Machine-learning estimates, not calculations

Fm3̄m Cu(111) grown on R3̄m RbLaSe₂(101̄4) by surrogate r2SCAN+rVV10 (remark: this method failed a lab check: work of separation) → W_sep 0.87 J/m^2
Pnma PdSi(101) grown on Cmcm BaPdS₂(010) by surrogate r2SCAN+rVV10 (remark: this method failed a lab check: work of separation) → W_sep 0.94 J/m^2
P6/mmm VB2(10-12) on Pmmn CuTe(001) by surrogate r2SCAN+rVV10 → W_sep 1.46 J/m^2
I41/amd Sn(100) on P4/nmm BaHfN2(001) by surrogate r2SCAN+rVV10 (remark: this method failed a lab check: work of separation) → W_sep 0.79 J/m^2